Estimates, from a fitted model

For each compound: ML-estimated band gap [electronvolts]; ML-estimated Debye θ [kelvins]; ML-estimated heat conductivity [W/(m K)]; ML-estimated modulus of compression [GPa]; ML-estimated volume per atom V₀ [Å³]
P4mm Pb0.96Ba0.04ZrO3 | 3.64 360 2.0 107 14.5
VTlSe2 | 0.39 170 0.9 48.0 23
Co0.95Ni0.05O2 | 1.03 410 16 62 10.6
Rb2TeBr4I2 | 1.67 120 0.44 14.7 38
Ga3Ni5O9F | 3.83 540 6.3 189 10.0
Li0.97Ag0.03Sb3PbS6 | 1.54 200 0.68 30.3 24
BaCl2Ga3I9 | 3.21 110 0.43 12.3 40
Ge0.1Te0.2Pb0.8Se0.9 | 0.46 150 0.45 35.0 30